KTa0.75Sb0.25O3/CaZrO3 on NaNbO3(001) by an ML model of a dielectric-dependent hybrid + spin-orbit coupling (remark: this method failed a lab check) => conduction-band offset (CaZrO₃ minus KTa₀.₇₅Sb₀.₂₅O₃) 2.10 eV
Se-Te-Si glass (36 at.% Te and 24 at.% Si, balance Se) by ML-DFT-r2SCAN (remark: a learned potential made the glass) => static dielectric constant 9.5